Surrogate-model predictions

| compound | space group | system | theory | result |
|---|---|---|---|---|
| 2H-WS2 | P63/mmc | one Cu atom in an interstitial position with the N-on-S substitution as its nearest neighbour | ML-predicted HSE06 | E_B (neutral) 2.28 eV |
| α-Al2O3 | - | Ag_Al-Ti_Al complex | estimated HSE06 | energy gain upon Ag_Al(0) + Ti_Al(+1) → Ag_Al–Ti_Al(+1) 0.4 eV |
| InGaZnO4 | P2/m | 1NN complex of a single Ag atom replacing In with W occupying one In site, an ordered alloy | ML-predicted HSE06 | binding energy (positive if they attract) (Ag_In(-2) + W_In(+2) → Ag_In–W_In(0)) 1.59 eV |
| wurtzite GaN | P63mc | Mn_Ga-Mn_Ga complex | estimated HSE06 | binding energy at E_F = the conduction band's bottom -0.23 eV |
| 4H-SiC | P63mc | F on Si's site next to O on C's site | surrogate HSE06 | binding energy, neutral complex from neutral partners 4.33 eV |
| zinc-blende CdTe | - | Fe on Cd's site next to Sc on Cd's site | surrogate HSE06 | pair binding energy for a Fermi level at the valence band's top 0.01 eV |
| zinc-blende GaAs | - | first-neighbour pair formed by interstitial Mn and one P atom in place of a host As atom | ML-HSE06 | binding energy associated with P_As(0) + Mn_i(+1) → P_As–Mn_i(+1) 0.2 eV |
| Ge-I | - | Se substituting for Ge beside In substituting for Ge | ML-estimated HSE06 | binding energy (positive if they attract) (Fermi level at the conduction band's bottom) 1.11 eV |
| bixbyite Y2O3 | - | nearest-neighbour pair of the Mn-on-Y substitution and a single Sb atom replacing Y | estimated HSE06 | binding energy, neutral complex from neutral partners 0.93 eV |
| zinc-blende SiGe | - | 1NN complex of O at an interstitial site with an interstitial K atom, an ordered alloy | ML-HSE06 | energy lowering upon pairing, K_i(+1) + O_i(0) → K_i–O_i(+1) 0.35 eV |
| α-quartz GeO2 | P3121 | Li interstitial in the first coordination shell of a single Cl atom replacing O | estimated HSE06 | E_B (neutral) 2.16 eV |
| polar orthorhombic HfO2 | - | substitutional Cu on the Hf sublattice paired with an Y atom occupying a Hf site | estimated HSE06 | association energy for Cu_Hf(+1) + Y_Hf(+1) → Cu_Hf–Y_Hf(+2) 0.92 eV |
| β-Si3N4 | - | B_Si-V_Si complex | ML-HSE06 | pair binding energy (B_Si(-1) + v_Si(-3) → B_Si–v_Si(-4)) -1.02 eV |
| monoclinic ZrO2 | - | interstitial Li next to interstitial Li | estimated HSE06 | neutral complex dissociation energy 0.56 eV |
| alpha-quartz SiO2 | P3221 | Sn_Si-Sr_Si complex | ML-HSE06 | binding energy for Sn_Si(0) + Sr_Si(-2) → Sn_Si–Sr_Si(-2) 0.04 eV |
| rutile SnO2 | P42/mnm | substitutional Br on the O site next to a single Be interstitial | ML-predicted HSE06 | binding energy at E_F = mid-gap -0.65 eV |